Rough figures, taken from calculations and perturbed at random

approximate HSE06 predicts that the Ge–Sr complex (Ge_{Zr}–Sr_{Zr}) in monoclinic ZrO2 (P2_1/c) (remark: the host may rearrange around Ge_Zr–Sr_Zr(+1); a lower state of Ge_Zr–Sr_Zr(+1) may be missing; the host may rearrange around Ge_Zr–Sr_Zr(0)) has a transition level below conduction band (+1/0) of 4.49 eV. approximate HSE06 gives the Li–Sn complex (Li_{Ga}–Sn_{Ga}) in wurtzite GaN a binding energy (positive if they attract) (between neutral defects) of 3.33 eV.